Surrogate-model predictions

monoclinic hafnium oxide, H in an interstitial position neighboring Li in an interstitial position / surrogate HSE06 / E$_{bind}$ for neutral pair from neutral constituents (positive = bound) 3.36 eV
silicon-I, Co in an interstitial position neighboring Fe in an interstitial position / estimated HSE06 / E$_{bind}$ for (Co$_{\mathrm{i}}$–Fe$_{\mathrm{i}}$)$^{0}$ formed from Co$_{\mathrm{i}}^{0}$ + Fe$_{\mathrm{i}}^{0}$ (positive = bound) 0.34 eV
wurtzite gallium nitride, F-for-N substitution neighboring Be in an interstitial position / estimated HSE06 / E$_{bind}$ for p-type limit, E$_{F}$ = E$_{v}$ (positive = bound) -1.8 eV
wurtzite AlN (P63mc), Ge on Al's site next to Na on Al's site / estimated HSE06 / E$_{bind}$ for neutral pair from neutral constituents (positive = bound) 4.83 eV
monoclinic ZrO2 (P21/c), La on Zr's site next to Se on O's site / ML-predicted HSE06 / E$_{bind}$ for neutral pair from neutral constituents (positive = bound) 1.36 eV
β-silicon nitride, Zr-for-Si substitution neighboring Cr in an interstitial position / ML-estimated HSE06 / E$_{bind}$ for n-type limit, E$_{F}$ = E$_{c}$ (positive = bound) 0.27 eV
HfZrO4 (Pc), Mg on Zr's site next to Si on Zr's site, an ordered alloy / ML-estimated HSE06 / E$_{bind}$ for (Mg$_{\mathrm{Zr}}$–Si$_{\mathrm{Zr}}$)$^{4-}$ formed from Mg$_{\mathrm{Zr}}^{2-}$ + Si$_{\mathrm{Zr}}^{2-}$ (positive = bound) -0.13 eV